Surrogate-model predictions

Compound & Functional & Remark & Work of separation [J m-2] \\
\hline
V₃B₄(110) [Immm] deposited on CrO₂(110) [P4₂/mnm] & surrogate r²SCAN+rVV10 & - & 3.26 \\
P-3m1 PdTe2(0001) on P4132 Nb3Al2C(110) & surrogate r²SCAN+rVV10 & - & 1.94 \\
LiGa(110) [Fd-3m] deposited on KBiS₂(10-14) [R-3m] & surrogate r²SCAN+rVV10 & this method failed a lab check: work of separation & 0.88 \\
NiMnSb(111) [F-43m] deposited on PtS(101) [P4₂/mmc] & surrogate r²SCAN+rVV10 & this method failed a lab check: work of separation & 2.61 \\